Ca2 N3 P1 in Cmc2₁, P-site vacancy, in the growth that favours it most by ML-r²SCAN with HSE06 band edges (remark: further charges may be stable) => defect formation energy at mid-gap 4.55 eV
Cu2HgIn2S5 in Cm, Sb on S's site, in the growth that favours it most by ML-r²SCAN with HSE06 band edges (remark: further charges may be stable) => defect formation energy at mid-gap 1.30 eV
Cu1 Mg1 Na1 Te2 in P3m1, H interstitial by an ML model of the study of a defect (r²SCAN, against HSE06's band edges) (remark: further charges may be stable) => formation energy of the defect with the Fermi level at mid-gap, under growth conditions that favour it 1.27 eV
Ac6 La3 Mn2 O23 Rb9 Zn3 in P2₁, H interstitial by an ML model of the study of a defect (r²SCAN+rVV10, against HSE06's band edges, with one trapped carrier's self-interaction removed) (remark: further charges may be stable) => formation energy of the defect with the Fermi level at mid-gap, under growth conditions that favour it 0.60 eV
Be23 P14 Si3 in Pm, As on the P site, in the growth that favours it most by ML-r²SCAN with HSE06 band edges (remark: further charges may be stable) => defect formation energy at mid-gap 0.02 eV
As2 S3 in P1̄, Se on the As site, in the growth that favours it most by ML-r²SCAN+rVV10 with HSE06 band edges (remark: further charges may be stable) => defect formation energy at mid-gap 1.17 eV
B1 Bi1 O3 in R3̄c, Cu interstitial by an ML model of the study of a defect (r²SCAN, against HSE06's band edges) (remark: further charges may be stable) => formation energy of the defect with the Fermi level at mid-gap, under growth conditions that favour it 1.80 eV
Be1 O1 in P6₃mc, interstitial Be, in the growth that favours it most by ML-r²SCAN with HSE06 band edges (remark: further charges may be stable) => defect formation energy at mid-gap 4.70 eV
ZnAs2 in P21/c, Si on As's site, in the growth that favours it most by ML-r²SCAN with HSE06 band edges (remark: further charges may be stable) => defect formation energy at mid-gap 0.94 eV
Hf1 In1 Nb1 O6 in P3̄1c, F on the O site, in the growth that favours it most by ML-r²SCAN with HSE06 band edges (remark: further charges may be stable) => defect formation energy at mid-gap -0.81 eV
GaAl3O6 in Pc, interstitial H by an ML model of the study of a defect (r²SCAN, against HSE06's band edges) (remark: further charges may be stable) => formation energy of the defect with the Fermi level at mid-gap, under growth conditions that favour it 1.39 eV
Ag1 Dy1 S2 in R3̄m, Ag-site vacancy, in the growth that favours it most by ML-r²SCAN+rVV10 with HSE06 band edges (remark: further charges may be stable) => defect formation energy at mid-gap -0.20 eV
Ga2 Mg4 O14 Sr9 in C2/m, Ag on the Sr site, in the growth that favours it most by ML-r²SCAN with HSE06 band edges (remark: further charges may be stable) => defect formation energy at mid-gap 1.13 eV
Mg1 Sb1 in Pbca, Mg-site vacancy, in the growth that favours it most by ML-r²SCAN with HSE06 band edges (remark: further charges may be stable) => defect formation energy at mid-gap 1.06 eV
Mg1 O3 Zn2 in Imm2, Y on the Mg site, in the growth that favours it most by ML-r²SCAN with HSE06 band edges (remark: further charges may be stable) => defect formation energy at mid-gap 0.09 eV
In5 Sb3 Sn1 Te1 in P1, H interstitial by an ML model of the study of a defect (r²SCAN+rVV10, against HSE06's band edges) (remark: further charges may be stable) => formation energy of the defect with the Fermi level at mid-gap, under growth conditions that favour it 1.37 eV
AgZn2InSe4 in I-42m, N on Se's site, in the growth that favours it most by ML-r²SCAN with HSE06 band edges (remark: further charges may be stable) => defect formation energy at mid-gap 3.20 eV
Cr1 Cu3 Se3 in Pnma, Cr on the Se site, in the growth that favours it most by ML-r²SCAN with HSE06 band edges (remark: further charges may be stable) => defect formation energy at mid-gap 2.68 eV
BaCa(CO3)2 in P321, interstitial H, in the growth that favours it most by ML-r²SCAN with HSE06 band edges (remark: further charges may be stable) => defect formation energy at mid-gap 1.86 eV
Cd2 O8 Ti3 in P6₃mc, Er on the Cd site, in the growth that favours it most by ML-r²SCAN with HSE06 band edges (remark: further charges may be stable) => defect formation energy at mid-gap -0.93 eV
Bi4 F1 La4 N1 O10 in Pm, H interstitial by an ML model of the study of a defect (r²SCAN, against HSE06's band edges) (remark: further charges may be stable) => formation energy of the defect with the Fermi level at mid-gap, under growth conditions that favour it -0.06 eV
ordered Sr₀.₂Ca₀.₈O in C2/m, La on the Sr site, in the growth that favours it most by ML-r²SCAN with HSE06 band edges (remark: further charges may be stable) => defect formation energy at mid-gap -1.38 eV
Bi1 Sb1 Te3 in P2/m, Al interstitial by an ML model of the study of a defect (r²SCAN+rVV10, against HSE06's band edges) (remark: further charges may be stable) => formation energy of the defect with the Fermi level at mid-gap, under growth conditions that favour it 1.33 eV
Ba2 Hf1 O4 in I4/mmm, H interstitial, in the growth that favours it most by ML-r²SCAN with HSE06 band edges (remark: further charges may be stable) => defect formation energy at mid-gap 0.85 eV